Predictions of a model fitted to DFT for possibly hypothetical materials (not simulated directly)

ML-r²SCAN run on PCoAl4Si2 (#123) finished: magnetization = 0.018 T